ML-HSE06 with spin–orbit coupling predicts that In0.0625Al0.9375P/Al0.75Ga0.25As0.75P0.25 on Al0.4375Ga0.5625P(110) (remark: this method failed a lab check) has a valence band step from Al₀.₇₅Ga₀.₂₅As₀.₇₅P₀.₂₅ to In₀.₀₆₂₅Al₀.₉₃₇₅P of -0.7 eV.

ML-r²SCAN predicts that the (111) surface of CeB6 (Pm-3m) has an electron work function of 4.0 eV.

ML-RPBE predicts that the (110) surface plane of Y₂Rh₂Si₃ (Cmcm) has a *OOH adsorption energy ΔE from RPBE of 1.9 eV.

ML-r²SCAN with HSE06's shift predicts that amorphous 72Ta₂O₅-25Al₂O₃-3Ga₂O₃ (mol%) (remark: a learned potential made the glass; this method failed a lab check) has a predicted Tauc gap of 4.8 eV.

ML-r²SCAN+D3 gives amorphous Ge22As19Si12Se29S18 (remark: a learned potential made the glass) an energy of formation (E_form) of -0.2 eV/atom.

ML-r²SCAN predicts that the (0001) surface plane of La₅FeTe₄IrS (R3) has an electron work function of 4.1 eV.

ML-r²SCAN gives the (310) surface plane of VTc₂Ge (I4/mcm) an electron work function of 4.4 eV.

ML-HSE predicts that CuAl₃Pt₂Se₂ (Pmc2₁) has a predicted bandgap of 0.0 eV.

ML-r²SCAN+rVV10 with HSE06 band edges predicts that potassium bismuthide (0001) covered by Ba₃Nb₂O₈(0001) has a valence band step from K₃Bi to Ba₃Nb₂O₈ of -4.1 eV.

ML-r²SCAN+rVV10 predicts that a ruthenium(101̄1) contact to single-layer MoSSe (Se side down) has an unrelaxed work of separation W_sep of 1.5 J m⁻².

ML-r²SCAN predicts that NaTbSe2 (I41/amd) has an effective mass of electrons of 0.4 m₀.

ML-TASK gives CaZnSi₂P₄ (I4̄) a predicted bandgap of 1.7 eV.